Estimates, from a fitted model

# ML-estimated linear coefficient of thermal expansion [10⁻⁶/K]; ML-estimated thermal conductivity [W/(m K)]; ML-estimated melting point [kelvin]
RbAs(HS₂)₂ is 29.4, 1.11, 546
Ga₁.₉₅Sn₀.₀₅O₃ is 6.3, 9.5, 1921
Sr3N2 is 15.6, 2.41, 1527
InRhS₃ is 9.8, 3.46, 1307
Ni2N0.4452O0.1908C0.204 is 12.4, 11.7, 1305
Mn₀.₇₂Cr₀.₂₈ is 18.2, 6.4, 1512
hafnium(IV) bromide (HfBr₄) is 28.6, 0.90, 685
Na₃V₂I₃O₁₄ is 24.6, 1.23, 787
LuAgS₂ is 10.9, 1.24, 1520
rhenium(IV) fluoride (ReF₄) is 19.7, 2.73, 668
NaTiPO5 is 9.9, 3.23, 1302
I-43d Yb2B3 is 10.1, 14.6, 2150
Ca3Dy4O9 is 9.7, 2.21, 2375
Ti₄B₇ is 6.9, 107, 3439
Mg2Ge5 is 13.1, 6.2, 772
K4CoO3 is 25.1, 1.84, 1126
GaIr2 is 9.1, 9.4, 1684
Al₂.₀₁SiO₄.₃F₁.₇H₀.₄₃ is 7.5, 7.2, 1523
Na₀.₉₈Fe₀.₂₉Co₀.₇₁O₂ is 11.3, 5.7, 1477
La₂ZnNi₀.₅Pd₁.₅ is 14.8, 10.1, 1118
tetragonal CsCuSb (P4/nmm, No. 129) is 27.2, 1.64, 923
KSi₁₀ is 8.4, 19.3, 1252
NaYbW₂O₈ is 9.8, 3.31, 1728
TbTmAs₂O₈ is 5.4, 6.7, 1887
CdSb₂S₄ is 15.0, 0.99, 852
hexagonal Mg₀.₅₃Zn₀.₄₇O (P6₃mc, No. 186) is 5.6, 22.1, 2242
Ge₂CS is 11.1, 13.3, 937
Mn₃TeS₆ is 17.1, 1.91, 1091
Sc₀.₇₆Zr₀.₂₄Al₃ is 15.2, 36.0, 1617
Sr₂.₁Ba₀.₉MgTa₂O₉ is 9.3, 2.10, 2177
Ge₆La is 14.4, 17.9, 935
holmium sesquiselenide (Ho₂Se₃) is 10.4, 1.98, 1940